Estimates, from a fitted model

Each compound, then its ML-estimated band gap [electronvolts]
SrMo2Se1.56S0.44O11: 3.09
Na3Bi0.4Sb0.6O4 (P2/c): 2.98
RbIn2AgSe4: 1.51
SrLi2SnSe4: 2.25
Ni3P2S0.16O7.84: 4.47
Ag3TaS4 (Pmn21): 2.49
HoHCrO5: 2.51
Ce4S3N3O10: 3.42
MgSnSe3: 1.61
BaBiO2F (Cmcm): 3.51
Cu2MgMoO6: 2.42
BaNa4(BS3)2: 3.43
Na0.9Ag0.1LiTe: 2.70
Sr3Zr1.2Hf0.8O7: 5.09
KMnTl2Cu6S6: 1.18
Sr2Mg3H10: 3.71
BiSBr0.17Cl0.83: 1.87
Hg2OsS6 (Fm-3m): 1.09
PbBi0.5Sb1.5Te4: 0.22
LiGa2Ag0.96Cu0.04Se4: 2.20
Ba0.5Ca0.5Ge6N8: 2.96
Ce0.96V0.04NbO4: 3.13
ScSbS4: 1.74
Ba2Ca3Ge3: 0.75
Eu2Ti2CuP4O18: 2.60
GaAs0.35P0.65: 2.07
Sr3CrRuBr3Cl9: 2.07
BaEu2O10Ti3: 2.73
CsBi3CdS3Br6: 1.96
K2Cu2As2O6: 2.39
Sr2Sn(PO3)2: 3.74
Sc2S1.8O1.2: 2.85